A fitted model's guesses:

formula; symmetry; theory; remark; result
rhombohedral Au2BaF14Ta3; #155; ML-r2SCAN; -; predicted band gap 0.00 eV
amorphous Ge49Si10Se41; -; ML-r2SCAN+D3; a learned potential made the glass; predicted energy gap excluding band tails 1.36 eV
hexagonal Li3Mg2MoO6; #190; ML-r2SCAN+U; -; formation enthalpy -2.46 eV per atom
a-Te0.36Se0.29Sb0.19Ga0.16; -; ML-r2SCAN+D3; a learned potential made the glass; predicted energy gap excluding band tails 1.21 eV